Machine-learning estimates, not calculations

| Compound | Functional | Remark | Result |
|---|---|---|---|
| Sr(111) on MgWO4(010) (wolframite structure) | ML-estimated r²SCAN+rVV10 | this method failed a lab check: a work of adhesion's change between two substrates | separation work 1.16 J m⁻² |
| Ir (110) [Fm-3m]/LaNi2 (110) [Fd-3m] junction | ML-estimated r²SCAN+rVV10 | - | ideal work of separation (W_sep) 4.54 J m⁻² |
| BaTiO3 (010) [Amm2]/GaP (100) [F-43m] junction | ML-estimated r²SCAN+rVV10 | - | ideal work of separation (W_sep) 0.72 J m⁻² |
| Gd3BiO3 (001) [C2/m]/Au2O3 (100) [Fdd2] junction | ML-estimated r²SCAN+rVV10 | - | ideal work of separation (W_sep) 4.52 J m⁻² |
| Ni3Sn4 (001) [C2/m]/Sr2SnS4 (010) [Ama2] junction | ML-estimated r²SCAN+rVV10 | this method failed a lab check: work of separation | ideal work of separation (W_sep) 0.6 J m⁻² |
| Mg (10-10) [P63/mmc]/SrSe (100) [Fm-3m] junction | ML-estimated r²SCAN+rVV10 | this method failed a lab check: work of separation | ideal work of separation (W_sep) 0.47 J m⁻² |
| Pm-3m TaIr3(111) on P63/mmc Cd(0001) | ML-estimated r²SCAN+rVV10 | - | ideal work of separation (W_sep) 2.65 J m⁻² |
| Ni (100) [Fm-3m]/ZrNi3 (10-11) [P63/mmc] junction | ML-estimated r²SCAN+rVV10 | - | ideal work of separation (W_sep) 4.25 J m⁻² |
| TaS3 (10-2) [P21/m]/NiGe (001) [Pnma] junction | ML-estimated r²SCAN+rVV10 | - | ideal work of separation (W_sep) 0.82 J m⁻² |
| Mo5Si3 (101) [I4/mcm]/YAg (100) [Pm-3m] junction | ML-estimated r²SCAN+rVV10 | - | ideal work of separation (W_sep) 3.53 J m⁻² |
| Ni(001) on Si-ended CoSi(111) (FeSi structure) | ML-estimated r²SCAN+rVV10 | this method has passed no lab check, and failed one on pairs that react | separation work 4.32 J m⁻² |
| CuAu (101) [P4/mmm]/Ag (100) [Fm-3m] junction | ML-estimated r²SCAN+rVV10 | - | ideal work of separation (W_sep) 2.33 J m⁻² |
| InTe (100) [Fm-3m]/CsO (010) [Immm] junction | ML-estimated r²SCAN+rVV10 | this method failed a lab check: work of separation | ideal work of separation (W_sep) 0.49 J m⁻² |
| R-3m Ba3Nb2O8(0001) on Fm-3m LaP(100) | ML-estimated r²SCAN+rVV10 | - | ideal work of separation (W_sep) 0.42 J m⁻² |
| MoN (0001) (δ-MoN type) covered by Fe (110) | ML-estimated r²SCAN+rVV10 | this method has passed no lab check, and failed one on pairs that react | separation work 4.05 J m⁻² |
| Fm-3m Ir(110) on Fdd2 PtF4(100) | ML-estimated r²SCAN+rVV10 | this method failed a lab check: work of separation | ideal work of separation (W_sep) 2.07 J m⁻² |